According to ML-r2SCAN, NaZrAg4Se4S2 [P21/c] has a mass-specific isochoric heat capacity at 298 K of 0.308 J/(g K).

According to ML-r2SCAN+rVV10, amorphous Te58Si37Ge5 oxide (remark: a learned potential made the glass) has a mean bond distance of 1.827 Å.

According to ML-r2SCAN+rVV10, KSn2Br5 [#140] has a heat of formation with spin-orbit effects included of -1.13 eV/atom.

According to ML-r2SCAN, Cu7Ge2Te [I4/mmm] has a visible transmittance T_vis at a film thickness of 10 nm of 41.9 %.

According to ML-r2SCAN+rVV10, a film of LiF(100) on SrIn2P2(0001) has a closest atomic contact across the interface of 2.46 Å.

According to ML-r2SCAN shifted to the HSE06 gap with spin–orbit coupling, Ca2Si7P14RuPb [#1] has a Vd of 8.4.

According to ML-r2SCAN, CaWB4 [#55] has an imaginary dielectric function ε2 (interband only) at 1 eV of 18.4.

At the ML-r2SCAN+rVV10 level, Tl2GeBr4 [C2/m] shows a predicted direct band gap with SOC of 1.74 eV.

According to ML-r2SCAN, Na2LiAlH6 [#166] has a pressure derivative of the band gap of 81 meV/GPa.

At the ML-r2SCAN level, Na2ZnSiS4 [#82] shows a vib. free energy (298 K) of -4 meV/atom.

At the ML-r2SCAN level, lanthanum selenite [#14] shows a highest polar LO phonon frequency of 878 1/cm.

At the ML-r2SCAN level, ZrBi [#194] shows a universal anisotropy factor AU of 1.56.